Estimated by a model fitted to DFT

We ran ML-r2SCAN+rVV10 on the cubic YIr2(111)/cubic BeSe(110) interface (remark: this method failed a lab check: work of separation) and found that its work of separation W_sep is 1.72 J/m2.

When the tetragonal CoSn2(110)/orthorhombic BeAl2O4(100) interface is calculated with ML-r2SCAN+rVV10 (remark: this method failed a lab check: work of separation), the work of separation W_sep is 1.53 J/m2.

When the hexagonal ZrTe(10-10)/cubic ZnSe(100) interface is calculated with ML-r2SCAN+rVV10 (remark: this method failed a lab check: work of separation), the work of separation W_sep is 0.32 J/m2.

When the cubic Tl2PtCl6(111)/trigonal SnSe2(0001) interface is calculated with ML-r2SCAN+rVV10, the work of separation W_sep is 0.26 J/m2.

We ran ML-r2SCAN+rVV10 on R-3m B13C2(01-12) on P63/mmc RhTe(10-10) and found that its work of separation W_sep is 2.16 J/m2.

When the tetragonal ThCl4(100)/rhombohedral RbSmSe2(0001) interface is calculated with ML-r2SCAN+rVV10, the work of separation W_sep is 0.3 J/m2.

When the tetragonal Sr2Nb5O9(001)/cubic LaH2(111) interface is calculated with ML-r2SCAN+rVV10, the work of separation W_sep is 1.19 J/m2.

When the TiAl-terminated antiperovskite-type Ti3AlC(001)–La(001) interface is calculated with ML-r2SCAN+rVV10 (remark: this method has passed no lab check, and failed one on pairs that react), the work of separation W_sep is 1.99 J/m2.

When the cubic ScNi2(110)/monoclinic As2Se3(010) interface is calculated with ML-r2SCAN+rVV10 (remark: this method failed a lab check: work of separation), the work of separation W_sep is 2.48 J/m2.

We ran ML-r2SCAN+rVV10 on the tetragonal TiH2(101)/hexagonal AlTi4N3(0001) interface and found that its work of separation W_sep is 3.47 J/m2.

When the orthorhombic TiSi(110)/hexagonal LiNbO2(0001) interface is calculated with ML-r2SCAN+rVV10 (remark: this method failed a lab check: work of separation), the work of separation W_sep is 0.89 J/m2.

When P-4m2 InGaSb2(100) [zincblende (110)] on Fd-3m La2Hf2O7(110) is calculated with ML-r2SCAN+rVV10, the work of separation W_sep is 0.49 J/m2.

When the TaN(11-20) (P-6m2)/cubic Xe(111) interface is calculated with ML-r2SCAN+rVV10 (remark: this method failed a lab check: work of separation), the work of separation W_sep is 0.15 J/m2.

When the cubic ThN(111)/cubic Co2MnSi(111) interface is calculated with ML-r2SCAN+rVV10, the work of separation W_sep is 4.1 J/m2.

We ran ML-r2SCAN+rVV10 on Pbcn Rh2O3(100) on Pmc21 ScAlN2(010) [wurtzite (10-10)] and found that its work of separation W_sep is 2.82 J/m2.

When Fm-3m Ni(100) on P63/mmc Be(0001) is calculated with ML-r2SCAN+rVV10, the work of separation W_sep is 4.76 J/m2.